Q: What does ML-r2SCAN+rVV10 with HSE06 band edges give for Mg2NF(001) grown on rhombohedral Ga2O3(0001)?
A: The VBO (Mg2NF − Ga2O3) is 2.14 eV.

Q: What does ML-DFT-r2SCAN give for Rb3In3RhO8 in #166?
A: The estimated energy gap is 0.22 eV.